Output of a DFT surrogate for possibly hypothetical materials (not first-principles results)

Calculations on the cesium rubidium bismuth oxide Cs3Rb21Bi8O24 (C2) (temp. 300 K) with ML-r2SCAN yield an isotopically pure lattice thermal conductivity of 0.48 W/(m K). With ML-r2SCAN, we obtain for Sr2ZnHfS5 (Pnma) (temperature: 300) a mean lattice thermal conductivity with one isotope of each element at 300 K by the Boltzmann equation in r2SCAN of 1.50 W/(m K). With ML-r²SCAN+rVV10, we obtain for the calcium lead telluride Ca2PbTe3 (I4/mmm) (temperature: 300) a mean lattice thermal conductivity with one isotope of each element at 300 K by the Boltzmann equation in r2SCAN of 3.10 W/(m K). Calculations on Mg2Cd3TeS4 (Cmc2_1) (temp. 300 K) with ML-r2SCAN yield an isotopically pure lattice thermal conductivity of 3.8 W/(m K). Calculations on FeSnF4 (P-1) (at 300 K) with ML-r²SCAN+U yield an isotopically pure lattice thermal conductivity of 1.45 W/(m K). Calculations on SrGe2O5 (P-1) (at 300 K) with ML-r2SCAN yield an isotopically pure lattice thermal conductivity of 5.1 W/(m K). With ML-r²SCAN+rVV10, we obtain for In6Ga7SbP14 (R3) (temp. 300 K) an isotopically pure lattice thermal conductivity of 11.5 W/(m K). With ML-r2SCAN, we obtain for SiTe4Mo2P7IrOs (P-1) (temp. 300 K) an isotopically pure lattice thermal conductivity of 16.3 W/(m K). Calculations on LaVO4 (C2/c) (at 300 K) with ML-r2SCAN yield an isotopically pure lattice thermal conductivity of 3.22 W/(m K). With ML-r2SCAN, we obtain for ScLu3S6 (P21/m) a mean lattice thermal conductivity with one isotope of each element at 300 K by the Boltzmann equation in r2SCAN of 3.01 W/(m K). Calculations on lithium orthoantimonate (P2/c) (temp. 300 K) with ML-r2SCAN yield an isotopically pure lattice thermal conductivity of 4.6 W/(m K). Calculations on BaAgScSe3 (Cmcm) (at 300 K) with ML-r²SCAN+rVV10 yield an isotopically pure lattice thermal conductivity of 1.57 W/(m K). Calculations on ZrNH (R-3m) (temp. 300 K) with ML-r²SCAN+rVV10 yield an isotopically pure lattice thermal conductivity of 29.5 W/(m K). With ML-r2SCAN, we obtain for the zirconium rhodium bismuth arsenide Zr2Rh2BiAs (Pm) (temp. 300 K) an isotopically pure lattice thermal conductivity of 10.5 W/(m K). With ML-r2SCAN, we obtain for Co2Fe4TeSe5 (Pm) (temp. 300 K) an isotopically pure lattice thermal conductivity of 3.4 W/(m K). With ML-r²SCAN+U, we obtain for InFeO3 (P21/m) (at 300 K) an isotopically pure lattice thermal conductivity of 13.0 W/(m K). Calculations on Ba3Si3As4Au6Se16S2 (P1) (temperature: 300) with ML-r²SCAN+rVV10 yield a mean lattice thermal conductivity with one isotope of each element at 300 K by the Boltzmann equation in r2SCAN of 0.35 W/(m K). Calculations on Rb2Se2O7 (P-1) with ML-r2SCAN yield a mean lattice thermal conductivity with one isotope of each element at 300 K by the Boltzmann equation in r2SCAN of 0.58 W/(m K). With ML-r2SCAN, we obtain for the bismuth gallium oxide BiGaO3 (Pcca) (temp. 300 K) an isotopically pure lattice thermal conductivity of 3.02 W/(m K). With ML-r²SCAN+rVV10, we obtain for TlIn6Ag2As2PSe6 (I-4m2) a mean lattice thermal conductivity with one isotope of each element at 300 K by the Boltzmann equation in r2SCAN of 0.60 W/(m K). With ML-r2SCAN, we obtain for Fr2PdF6 (Cmce) (at 300 K) an isotopically pure lattice thermal conductivity of 0.64 W/(m K). With ML-r2SCAN, we obtain for the yttrium silver scandium sulfide YAg2ScS4 (P2/m) (temperature: 300) a mean lattice thermal conductivity with one isotope of each element at 300 K by the Boltzmann equation in r2SCAN of 0.89 W/(m K). With ML-r²SCAN+U, we obtain for Cs9Rb4Ti8Ni3O27 (P-1) (temp. 300 K) an isotopically pure lattice thermal conductivity of 0.84 W/(m K). Calculations on LaPoH (P4/nmm) with ML-r²SCAN+rVV10 yield a mean lattice thermal conductivity with one isotope of each element at 300 K by the Boltzmann equation in r2SCAN of 5.6 W/(m K). Calculations on Ra2ScSbO6 (Cmcm) with ML-r2SCAN yield a mean lattice thermal conductivity with one isotope of each element at 300 K by the Boltzmann equation in r2SCAN of 6.0 W/(m K). With ML-r2SCAN, we obtain for the zinc manganese sulfide Zn3MnS4 (P-4m2) (temperature: 300) a mean lattice thermal conductivity with one isotope of each element at 300 K by the Boltzmann equation in r2SCAN of 24.5 W/(m K). Calculations on Ba3Sb4P6 (P21/m) (at 300 K) with ML-r2SCAN yield an isotopically pure lattice thermal conductivity of 0.70 W/(m K). With ML-r2SCAN, we obtain for SrBaAl4O8 (Imm2) (at 300 K) an isotopically pure lattice thermal conductivity of 3.20 W/(m K). Calculations on VSiO3 (R-3) (temperature: 300) with ML-r2SCAN yield a mean lattice thermal conductivity with one isotope of each element at 300 K by the Boltzmann equation in r2SCAN of 35 W/(m K). With ML-r2SCAN, we obtain for CaCu2O4 (I41/amd) (temperature: 300) a mean lattice thermal conductivity with one isotope of each element at 300 K by the Boltzmann equation in r2SCAN of 14.0 W/(m K). With ML-r²SCAN+rVV10, we obtain for Be3TeS2 (Cc) (temperature: 300) a mean lattice thermal conductivity with one isotope of each element at 300 K by the Boltzmann equation in r2SCAN of 42 W/(m K). Calculations on SrIn2GeN4 (I-42m) with ML-r²SCAN+rVV10 yield a mean lattice thermal conductivity with one isotope of each element at 300 K by the Boltzmann equation in r2SCAN of 11.4 W/(m K).